Rough figures, taken from calculations and perturbed at random

wurtzite ZnO, 1NN complex of the Cl-on-O substitution with one Al atom in place of a host Zn atom; approximate HSE06; pair binding energy (Al_Zn(+1) + Cl_O(+1) → Al_Zn–Cl_O(+2)): -1.34 eV
baddeleyite (ZrO2), Sc occupying one Zr site and substitutional Ta on the Zr site side by side; approximate HSE06 (remark: the host may rearrange around Sc_Zr(+1)); binding energy (attraction positive) for Sc_Zr(+1) + Ta_Zr(+1) → Sc_Zr–Ta_Zr(+2): 0.47 eV
diamond cubic Si [Fd-3m], 1NN complex of Ge substituting for Si with the Fe_i defect; approximate HSE06; pair binding energy (Ge_Si(0) + Fe_i(+1) → Ge_Si–Fe_i(+1)): -0.01 eV
ferroelectric orthorhombic HfO2, Al at a Hf site next to substitutional Al on the Hf sublattice; approximate HSE06; binding energy (positive if they attract) (Al_Hf(-1) + Al_Hf(-1) → Al_Hf–Al_Hf(-2)): 0.38 eV
HfZrO4 [Pc], nearest-neighbour configuration of Sc on the Hf sublattice and Ti at a site normally held by Hf, an ordered alloy; approximate HSE06 (remark: the host may rearrange around Sc_Hf–Ti_Hf(+2); the host may rearrange around Sc_Hf(+1)); binding energy of the pair in charge state +2: -0.18 eV
zinc-blende BAs, nearest-neighbour pair of the H_i defect and the V_As defect; approximate HSE06 (remark: v_As–H_i(-1) can rearrange into a lower defect; v_As–H_i can rearrange into a lower defect; v_As(0) can rearrange into a lower defect); binding energy (positive if they attract) (v_As(0) + H_i(-1) → v_As–H_i(-1)): 3.8 eV
cubic ZnTe, V_Zn vacancy beside the Zn vacancy; approximate HSE06 (remark: the host may rearrange around v_Zn–v_Zn(0); v_Zn–v_Zn can rearrange into a lower defect); Fermi-level-dependent binding energy at the valence band's top: 0.83 eV
3C-SiC, B on the Si sublattice immediately neighbouring a single B atom replacing Si; approximate HSE06; association energy for B_Si(-1) + B_Si(-1) → B_Si–B_Si(-2): -0.12 eV